Machine-learning estimates, not calculations

surrogate r2SCAN+rVV10 predicts that Pd(100)/Zr9S2(001) has a work of separation of 5.03 J/m².

surrogate r2SCAN+rVV10 predicts that ZrSi2(021)/In4Sn3O12(001) (remark: this method failed a lab check: work of separation) has a work of separation of 2.08 J/m².

surrogate r2SCAN+rVV10 gives HfB2(10-11)/Na4OI2(001) (remark: this method failed a lab check: work of separation) a work of separation of 0.72 J/m².

surrogate r2SCAN+rVV10 gives MgF2(101)/Sc2Te3(001) a work of separation of 0.55 J/m².